Estimated by a model fitted to DFT

crystal & method & remark & work of separation [J/m²] \\
\hline
Fd-3m LaMg2(110) on Pm-3m FeNi3(110) & estimated r2SCAN+rVV10 & - & 3.27 \\
ZrMo$_{2}$(111) on SnS$_{2}$(0001) & estimated r2SCAN+rVV10 & this method failed a lab check: work of separation & 3.64 \\
Au(110) on TaRu(110) & estimated r2SCAN+rVV10 & - & 3.48 \\
TiIr$_{3}$(110) on LaCu$_{2}$(10$\bar{1}$0) & estimated r2SCAN+rVV10 & - & 4.27 \\
Ti$_{4}$O$_{5}$(001) on PdHg(101) & estimated r2SCAN+rVV10 & - & 1.83 \\
P-3m1 NiTe2(0001) on P63/mmc Cr2AlC(0001) & estimated r2SCAN+rVV10 & - & 2.67 \\
Pa-3 MgTe2(100) on Immm K2PtS2(001) & estimated r2SCAN+rVV10 & - & 0.32 \\
TiGe$_{2}$(111) on ErAs(100) & estimated r2SCAN+rVV10 & - & 1.08 \\